# Neural-network predictions for materials that may not exist

[ML-r2SCAN with HSE06 band edges] Be3Cu4Si2HgTe7Se3 (No. 15), P-on-Si substitution (remark: further charges may be stable): ε(+/0) − Ev = 0.5 eV